Machine-learning estimates for materials that may not exist (not simulated directly).

Sr2EuReO6 in P2_1/c by ML-r²SCAN+rVV10 -> shear modulus 56 GPa
Ga4TiO8 in C2/m by ML-HSE06 -> predicted band gap 4.2 eV
Nb3Rh2In3 in P-62m by ML-r2SCAN -> plasma frequency 3.1 eV
Rb2Li2Au6S5 in P1 by ML-r2SCAN -> predicted band gap 2.2 eV
Sr4Ce3PuN8 in P2_1/m by ML-r²SCAN and HSE06 -> electronic permittivity 7.4
1L-WSSe (Se side down)/TaN(110) by ML-r²SCAN+rVV10 with HSE06 band edges (remark: this method failed a lab check) -> electron barrier 0.6 eV
Sb3As4AuSe12(102) in Pnma, from the bulk band edges by ML-r2SCAN -> ionization potential 5.3 eV
NaCsCaI4 in P2/m by ML-HSE06 -> predicted band gap 4.7 eV
Al0.1875Ga0.8125As/In0.75Al0.25P interface (substrate: GaAs(001)) by ML-HSE06+SOC (remark: this method failed a lab check) -> electron barrier from the first layer into the second 0.1 eV
P4mm PbTiO3(100) on R-3m SrZrN2(10-14) by ML-r²SCAN+rVV10 with HSE06 band edges -> valence offset (film less substrate) -1.0 eV
Ce4CLiSb in Cmcm by ML-r²SCAN+rVV10 -> bulk modulus 45 GPa
NaMgCdBeScSe5 in R3m by ML-r2SCAN -> bulk modulus 53 GPa
Sr2La2AlRuO8 in P4/mmm by ML-HSE06 -> predicted band gap 0.6 eV
NiGeF4 in C2, temperature: 300 K by ML-r²SCAN+rVV10 -> isotopically pure lattice thermal conductivity 1.6 W/(m K)
NaAlSnGeO6 in C2/c by ML-HSE06 -> predicted band gap 4.6 eV
Y6RuBr10(001) in P-1, from the bulk band edges by ML-r²SCAN+rVV10 -> ionization potential 4.0 eV